# Values estimated by a neural network for real and hypothetical materials (not first-principles results)

Within ML-r²SCAN, YZrRhAl (I4̄m2) is found to have an absorption cross section per particle volume (C_abs/V) for a small sphere immersed in water, 700 to 1350 nm of 5.33 μm²/μm³.

IrScIn₂ (P6₃/mmc) was studied in ML-r²SCAN, where its absorption cross section per particle volume (C_abs/V) for a small sphere immersed in water, 700 to 1350 nm equals 6.21 μm²/μm³.

La2IrPdZn (P4/nmm) was studied in ML-r²SCAN, where its absorption cross section per particle volume (C_abs/V) for a small sphere immersed in water, 700 to 1350 nm equals 5.25 μm²/μm³.

Within ML-r²SCAN, Ni₅CuSe₈ (F4̄3m) is found to have an absorption cross section per particle volume (C_abs/V) for a small sphere immersed in water, 700 to 1350 nm of 6.03 μm²/μm³.

Bi4RhTi5 (Pmmm) was studied in ML-r²SCAN, where its absorption cross section per particle volume (C_abs/V) for a small sphere immersed in water, 700 to 1350 nm equals 4.51 μm²/μm³.

Within ML-r²SCAN, YSc₂Ti₃Cu₆Pd₁₂ (R3̄m) is found to have an absorption cross section per particle volume (C_abs/V) for a small sphere immersed in water, 700 to 1350 nm of 4.75 μm²/μm³.

Within ML-r²SCAN, SiGe₃Sb₄O₈ (P4/mmm) is found to have an absorption cross section per particle volume (C_abs/V) for a small sphere immersed in water, 700 to 1350 nm of 4.09 μm²/μm³.

Within ML-r²SCAN, La₄HfCu₆As₈P (Pnma) is found to have an absorption cross section per particle volume (C_abs/V) for a small sphere immersed in water, 700 to 1350 nm of 4.65 μm²/μm³.

CRhCoGe (I-4m2) was studied in ML-r²SCAN, where its absorption cross section per particle volume (C_abs/V) for a small sphere immersed in water, 700 to 1350 nm equals 4.22 μm²/μm³.

TiMoNAs (Cm) was studied in ML-r²SCAN, where its absorption cross section per particle volume (C_abs/V) for a small sphere immersed in water, 700 to 1350 nm equals 3.80 μm²/μm³.

ScZr3Pt2 (Pmc21) was studied in ML-r²SCAN, where its absorption cross section per particle volume (C_abs/V) for a small sphere immersed in water, 700 to 1350 nm equals 4.83 μm²/μm³.

BaRh2Ir (Cmcm) was studied in ML-r2SCAN+rVV10, where its absorption cross section per particle volume (C_abs/V) for a small sphere immersed in water, 700 to 1350 nm equals 3.95 μm²/μm³.

La6NbIn2Ga4Cu11 (P1) was studied in ML-r²SCAN, where its absorption cross section per particle volume (C_abs/V) for a small sphere immersed in water, 700 to 1350 nm equals 4.90 μm²/μm³.

Within ML-r²SCAN, RaPt₅ (F4̄3m) is found to have an absorption cross section per particle volume (C_abs/V) for a small sphere immersed in water, 700 to 1350 nm of 4.22 μm²/μm³.

Sc₂PtCuGa₄ (P1) was studied in ML-r²SCAN, where its absorption cross section per particle volume (C_abs/V) for a small sphere immersed in water, 700 to 1350 nm equals 4.31 μm²/μm³.

Within ML-r²SCAN, Ga₉FeCo₄Ni₂Ag₂ (Imm2) is found to have an absorption cross section per particle volume (C_abs/V) for a small sphere immersed in water, 700 to 1350 nm of 5.05 μm²/μm³.

Within ML-r²SCAN, Sr₂NiCu₆Zn (C2/m) is found to have an absorption cross section per particle volume (C_abs/V) for a small sphere immersed in water, 700 to 1350 nm of 5.35 μm²/μm³.

La₆Ag₅Ga (Immm) was studied in ML-r²SCAN, where its absorption cross section per particle volume (C_abs/V) for a small sphere immersed in water, 700 to 1350 nm equals 6.43 μm²/μm³.

MgCu2Al2 (R3) was studied in ML-r²SCAN, where its absorption cross section per particle volume (C_abs/V) for a small sphere immersed in water, 700 to 1350 nm equals 4.94 μm²/μm³.

Within ML-r²SCAN, La2Sn7GeAu3 (Fmm2) is found to have an absorption cross section per particle volume (C_abs/V) for a small sphere immersed in water, 700 to 1350 nm of 3.56 μm²/μm³.

Y2MgCu2 (Immm) was studied in ML-r²SCAN, where its absorption cross section per particle volume (C_abs/V) for a small sphere immersed in water, 700 to 1350 nm equals 4.60 μm²/μm³.

Within ML-r²SCAN, SrLaPdGe₂ (C2/m) is found to have an absorption cross section per particle volume (C_abs/V) for a small sphere immersed in water, 700 to 1350 nm of 7.09 μm²/μm³.

Sc₆BP₂S₃ (C2/m) was studied in ML-r²SCAN, where its absorption cross section per particle volume (C_abs/V) for a small sphere immersed in water, 700 to 1350 nm equals 10.2 μm²/μm³.

ThPd₂GeSi (P4/nmm) was studied in ML-r²SCAN, where its absorption cross section per particle volume (C_abs/V) for a small sphere immersed in water, 700 to 1350 nm equals 7.26 μm²/μm³.